These calculated values have been blurred a little, so none is exact

## ferroelectric orthorhombic HfO2, first-neighbour pair formed by Si on the Hf sublattice and the O monovacancy
approximate HSE06 results
position of the -2/-3 level above the VBM: 5.24 eV

## InGaZnO4 [P2/m], F interstitial paired with substitutional W on the In site at nearest-neighbour distance, an ordered alloy
approximate HSE06 results
remark: W_In(+3) may not be converged; F_i can rearrange into a lower defect
association energy for W_In(+3) + F_i(-1) → W_In–F_i(+2): 1.19 eV

## zinc-blende GaAs, Zn occupying one Ga site as a nearest neighbour of Mg substituting for Ga
approximate HSE06 results
remark: Mg_Ga–Zn_Ga(-1) may not be converged
binding energy (positive if they attract) (Mg_Ga(-1) + Zn_Ga(-1) + h⁺ → Mg_Ga–Zn_Ga(-1)): 0.22 eV

## 4H-SiC, N_i defect next to Ti substituting for Si
approximate HSE06 results
remark: Ti_Si–N_i can rearrange into a lower defect; N_i can rearrange into a lower defect
defect-pair binding energy for Ti_Si(0) + N_i(-1) → Ti_Si–N_i(-1): 1.58 eV

## CuAu-I ordered InGaAs2 [P-4m2], complex of silicon on the gallium site and interstitial hydrogen, an ordered alloy
approximate HSE06 results
neutral-state association energy: 0.49 eV

## CaF2 [Fm-3m], missing calcium atom
approximate HSE06 results
remark: the host may rearrange around v_Ca(0)
0/-1 thermodynamic level (from VBM): 2.17 eV

## monoclinic ZrO2 [P21/c], Ge on the Zr sublattice paired with the La_Zr substitutional defect at nearest-neighbour distance
approximate HSE06 results
binding energy in the neutral charge state: 0.65 eV

## bixbyite In2O3, C_O-F_O pair
approximate HSE06 results
remark: the host may rearrange around C_O–F_O(+5); C_O–F_O(+5) may not be converged; C_O(+6) may not be converged
Fermi-level-dependent binding energy at mid-gap: -1.76 eV

## α-Al2O3 [R-3c], Hf-on-Al substitution in the first coordination shell of Zr on the Al sublattice
approximate HSE06 results
transition level above valence band (0/-1): 7.55 eV

## germanium, nearest-neighbour configuration of Al at a site normally held by Ge and an extra F atom between lattice sites
approximate HSE06 results
binding energy (positive if they attract) (Fermi level at the valence band's top): 1.19 eV

## Ga2O3, B interstitial in the +3 charge state, β-phase
approximate HSE06 results
migration barrier (along [0 1 0]): 0.86 eV

## SrTiO3, Cu interstitial carrying total charge +2, tetragonal, unpaired electrons: 1
approximate r2SCAN results
migration barrier (in all three dimensions): 1.94 eV

## wurtzite GaN, Ca occupying one Ga site next to interstitial Li
approximate HSE06 results
E(+1/0) − E_VBM: 0.06 eV

## wurtzite AlN [P63mc], Be at an Al site next to substitutional Ge on the Al sublattice
approximate HSE06 results
binding energy associated with Be_Al(0) + Ge_Al(+1) → Be_Al–Ge_Al(+1): 0.36 eV

## SiGe, ordered as zinc blende (the real alloy is random), complex of B substituting for Ge and B on the Ge site
approximate HSE06 results
fixed-charge binding energy (q = -2): -0.24 eV

## HfZrO4 [Pc], Al on the Zr sublattice next to Si on the Hf sublattice, an ordered alloy
approximate HSE06 results
remark: some electrons of Al_Zr–Si_Hf(-3) may be the host's own; some electrons of Si_Hf(-2) may be the host's own
charge-conserving binding energy for Al_Zr(-1) + Si_Hf(-2) → Al_Zr–Si_Hf(-3): 0.28 eV

## cubic GaP, vacancy of P next to interstitial H
approximate HSE06 results
remark: v_P–H_i can rearrange into a lower defect; v_P can rearrange into a lower defect
pair binding energy at total charge -1: 2.26 eV

## cubic BN, complex of beryllium at a boron site and a V_B vacancy
approximate HSE06 results
remark: Be_B–v_B can rearrange into a lower defect
binding energy (positive if they attract) (Be_B(-1) + v_B(+1) → Be_B–v_B(0)): 0.76 eV

## diamond cubic Si [Fd-3m], nearest-neighbor pair of the Si vacancy and a Te atom occupying a Si site
approximate HSE06 results
binding energy when E_F lies at mid-gap: 2.4 eV